Values estimated by a neural network for known or invented materials (not simulated directly)

ML-r²SCAN run on NbS contact on AlGaSb₂(110) finished: areal energy density of the interface = 0.11 J/m^2
ML-r²SCAN run on Nb₃Au₂ contact on GaN(0001) finished: areal energy density of the interface = 1.06 J/m^2